Task: estimate the ML-r2SCAN+U result for WPO4F (space group P-1) (at T = 300 K).
Answer: isotopically pure lattice thermal conductivity 4 W m-1 K-1

Q: What does ML-DFT (r2SCAN) give for Cs2CaMg3SiSnP6 (space group P-1) (temperature: 300)?
A: The isotopically pure average lattice thermal conductivity at 300 K (r2SCAN, BTE) is 1.4 W m-1 K-1.

Q: What does ML-DFT (r2SCAN) give for Cs3RbNaLi3Se4O16 (space group C2/c)?
A: The total (electronic + ionic) dielectric constant is 7.

Task: estimate the ML-DFT (r2SCAN) result for Hf5Si3 on AlP(110).
Answer: γ_int 0.8 J m-2

Task: estimate the ML-r2SCAN+rVV10 result for a (10-14)-oriented surface of TbKSe2 (space group R-3m) (from the bulk band edges) (remark: 4f levels left out).
Answer: VBM depth below vacuum 5.0 eV

Task: estimate the ML-r2SCAN+rVV10 result for a (10-11)-oriented surface of ULa6S12 (space group R-3) (from the bulk band edges).
Answer: VBM depth below vacuum 5.9 eV

Q: What does ML-DFT (r2SCAN) give for La4RuNb (space group F-43m)?
A: The estimated VBM–CBM gap is 0.0 eV.

Task: estimate the ML-DFT (r2SCAN) result for VNi2Bi (space group C2/c).
Answer: plasma energy ħω_p 2.6 eV

Task: estimate the ML-r2SCAN+rVV10 result for Li5TeC7Se3BrO (space group P-1).
Answer: electron band mass 0.6 m_0

Q: What does ML-r2SCAN+rVV10 give for Ba6As2OS (space group P2_1/c)?
A: The plasma energy ħω_p is 1.1 eV.

Q: What does ML-HSE06 + spin-orbit coupling give for a Ge/Hg0.0625Mg0.9375S0.8125Se0.1875 heterostructure grown on Si0.71875Ge0.28125(001) (remark: this method failed a lab check)?
A: The conduction band offset of Hg0.0625Mg0.9375S0.8125Se0.1875 with respect to Ge is 0.0 eV.

Task: estimate the ML-DFT (r2SCAN) result for Ir3Pd4Ti2 (space group P3m1).
Answer: bulk modulus K 240 GPa